# Output of a DFT surrogate for materials that may not exist (not simulated directly)

ML-r²SCAN with HSE06 band edges run on Ba2HfTiO6 (P4mm), Si on Hf's site (remark: further charges may be stable) finished: (+/0) donor level above the valence band = 0.75 eV
ML-r²SCAN+rVV10 with HSE06 band edges run on Sc2OS2 (No. 129), N substitutional on S (N_S) (remark: further charges may be stable) finished: (+/0) donor level above the valence band = 0.47 eV
ML-DD-RSH-CAM run on Ag2HgGeTe2S2 (C2), N on S's site (remark: further charges may be stable) finished: (+/0) donor level above the valence band = 0.07 eV
ML-r²SCAN with HSE06 band edges run on Ca2Mn2Al6Ge8O29 (No. 15), O self-interstitial (O_i) (remark: further charges may be stable) finished: (+/0) donor level above the valence band = 0.83 eV
ML-HSE06 run on KTcO4 (I41/a), Cl on O's site (remark: further charges may be stable) finished: (+/0) donor level above the valence band = 2.74 eV
ML-HSE06 run on V2O5 (vanadium oxide) (No. 59), H interstitial (H_i) (remark: further charges may be stable) finished: (+/0) donor level above the valence band = 2.54 eV
ML-HSE06 run on HgCa2Se3 (Cc), Se vacancy (remark: further charges may be stable) finished: (+/0) donor level above the valence band = 1.22 eV
ML-HSE06 run on ZnS (zinc sulfide) (No. 216), Er substitutional on Zn (Er_Zn) (remark: further charges may be stable; 4f levels left out) finished: (+/0) donor level above the valence band = 3.35 eV
ML-HSE06 run on GaPoCl (No. 58), Cl-site vacancy (V_Cl) (remark: further charges may be stable) finished: (+/0) donor level above the valence band = 1.22 eV
ML-HSE06 run on MgSeO4 (No. 63), N substitutional on O (N_O) (remark: further charges may be stable) finished: (+/0) donor level above the valence band = 1.73 eV
ML-r²SCAN with HSE06 band edges run on Nb2Ir2GaSb (niobium iridium gallium antimonide) (No. 122), H interstitial (H_i) (remark: further charges may be stable) finished: (+/0) donor level above the valence band = 0.94 eV
ML-r²SCAN with HSE06 band edges run on Mg3TeS2 (Immm), Al on Mg's site (remark: further charges may be stable) finished: (+/0) donor level above the valence band = 1.87 eV